Estimated by a model fitted to DFT

surrogate r2SCAN+rVV10 gives MgCO₃(101̄4) covered by Rh(111) (remark: this method failed a lab check: a work of adhesion's change between two substrates) a work of separation of 0.64 J/m².
surrogate r2SCAN+rVV10 predicts that LaSn₃(100) on top of NiGe(011) has a work of separation of 1.87 J/m².
surrogate r2SCAN+rVV10 gives Rb₂S(111) on top of PdF₄(100) a work of separation of 2.07 J/m².
surrogate r2SCAN+rVV10 gives WSi₂(101) covered by Be(0001) (remark: this method has passed no lab check, and failed one on pairs that react) a work of separation of 2.84 J/m².
surrogate r2SCAN+rVV10 gives Sn(101) on top of BaAg₂(011) a work of separation of 1.16 J/m².
surrogate r2SCAN+rVV10 gives SrSn₂As₂(0001) on top of Pd₂₀Te₇(112̄0) a work of separation of 1.24 J/m².
surrogate r2SCAN+rVV10 predicts that MoC(112̄0) on top of Mo₅Si₃(100) has a work of separation of 4.33 J/m².
surrogate r2SCAN+rVV10 predicts that Fm-3m GdSb(100) on P42/mnm RuO2(100) has a work of separation of 2.85 J/m².
surrogate r2SCAN+rVV10 predicts that Mo(110) on top of TaSe₃(001) has a work of separation of 2.53 J/m².
surrogate r2SCAN+rVV10 gives C-terminated W₂C(110) covered by Rh(001) (remark: this method has passed no lab check, and failed one on pairs that react) a work of separation of 4.32 J/m².
surrogate r2SCAN+rVV10 predicts that AcH₂(111) on top of HfSiS(001) has a work of separation of 1.14 J/m².
surrogate r2SCAN+rVV10 gives Ta₂AlC(0001) on top of SrMg(100) a work of separation of 2.64 J/m².